Task: estimate the ML-DFT (r2SCAN) result for Sr3AlN3 (P63/m).
Answer: r2SCAN gap without the coupling 0.9 eV